Surrogate-model predictions

formula; theory; remark; interface separation energy [J/m2]
CoAl(110) on top of SnO(001); estimated r²SCAN+rVV10; this method failed a lab check: a work of adhesion's change between two substrates; 1.41